Machine-learning estimates, not calculations

ML-HSE06 gives a pair made of O-site Ga and Sr-site Sb in tetragonal strontium titanate (remark: shallow levels aren't counted) a transition level (8+/6+) above E_v of 1.5 eV.
estimated HSE06 predicts that Ga on O's site next to Ge on In's site in bixbyite In2O3 (Ia-3) (remark: shallow levels aren't counted) has a donor level (1+/0) above E_v of 1.97 eV.
ML-estimated HSE06 predicts that a pair made of Si-site Al and a vanadium interstitial in β-silicon nitride (P6₃/m, no. 176) (remark: shallow levels aren't counted) has an acceptor level (0/1-) above E_v of 4.36 eV.
ML-predicted HSE06 predicts that Mo on Zr's site next to interstitial vanadium (V, which isn't a vacancy) in monoclinic ZrO2 (P21/c) (remark: shallow levels aren't counted) has an acceptor level (0/1-) above E_v of 4.33 eV.
surrogate HSE06 predicts that Re on Ga's site next to Sn on Ga's site in zinc-blende GaAs (F-43m) (remark: shallow levels aren't counted) has a double donor level (2+/1+) above E_v of 0.36 eV.
ML-HSE06 predicts that a pair made of C-site Bi and a C monovacancy in β-silicon carbide (remark: shallow levels aren't counted) has a triple donor level (3+/2+) above E_v of 0.84 eV.
ML-predicted HSE06 predicts that a pair made of Y-site Al and Y-site C in cubic yttrium oxide (remark: shallow levels aren't counted) has a double donor level (2+/1+) above E_v of 1.03 eV.
ML-estimated HSE06 predicts that a pair made of Ga-site Al and N-site Cl in wurtzite gallium nitride (P6₃mc, no. 186) (remark: shallow levels aren't counted) has a transition level (2+/0) above E_v of 2.97 eV.
ML-predicted HSE06 gives a pair made of Si-site Sn and a Si monovacancy in low quartz (silica) (remark: shallow levels aren't counted) a donor level (1+/0) above E_v of 1.02 eV.
ML-HSE06 predicts that a pair made of Ge-site Ca and a H interstitial in α-quartz germanium dioxide (remark: shallow levels aren't counted) has a double donor level (2+/1+) above E_v of 0.36 eV.
ML-predicted HSE06 gives a pair made of Al-site Fe and Al-site Mg in wurtzite aluminum nitride (P6₃mc, no. 186) (remark: shallow levels aren't counted) an acceptor level (0/1-) above E_v of 1.09 eV.
ML-estimated HSE06 predicts that a pair made of N-site P and a Cu interstitial in disilicon dinitride oxide (Cmc2₁, no. 36) (remark: shallow levels aren't counted) has a double donor level (2+/1+) above E_v of 0.52 eV.
ML-estimated HSE06 gives Ge on Sc's site next to Si on Sc's site in cubic Sc2O3 (Ia-3) (remark: shallow levels aren't counted) a transition level (2+/0) above E_v of 3.78 eV.
ML-estimated HSE06 gives a pair made of Ti-site As and Ti-site Li in anatase titanium dioxide (I4₁/amd, no. 141) (remark: shallow levels aren't counted) a transition level (0/2-) above E_v of 1.47 eV.
ML-predicted HSE06 predicts that a pair made of Hf-site In and Hf-site La in monoclinic hafnium oxide (remark: shallow levels aren't counted) has a donor level (1+/0) above E_v of 0.35 eV.
ML-HSE06 predicts that a pair made of a Co interstitial and a Ni interstitial in diamond cubic silicon (remark: shallow levels aren't counted) has a donor level (1+/0) above E_v of 1.02 eV.